* HK$_2$NpO$_2$ (space group #164): ML-r2SCAN, with HSE06's ε∞ static dielectric constant 11.6